Calculated results with some random noise added

According to approximate HSE06, Ti substituting for Hf next to Al at a site normally held by Hf in monoclinic HfO2 (P21/c) has a transition level above valence band (0/-1) of 0.82 eV.

According to approximate HSE06, a complex of a F_O substitution and gallium replacing a hafnium atom in Hf0.5Zr0.5O2 in hafnia's polar orthorhombic form, with Hf and Zr in alternate (001) planes has a binding energy (positive if they attract) (F_O(+1) + Ga_Hf(0) → F_O–Ga_Hf(+1)) of 0.17 eV.

According to approximate HSE06, C on the B sublattice in the first coordination shell of one Mg atom in place of a host B atom in cubic BN has an energy released by the reaction C_B(+1) + Mg_B(0) → C_B–Mg_B(+1) of 0.41 eV.